Surrogate-model predictions

1. film of Rh (001) on HfSiO4 (100): ML-predicted r2SCAN+rVV10 (remark: this method failed a lab check: a work of adhesion's change between two substrates) work of separation W_sep 1.2 J/m²
2. Sc5Ge3 (10-10)/BiTi8O7 (010) interface: ML-predicted r2SCAN+rVV10 work of separation W_sep 2.4 J/m²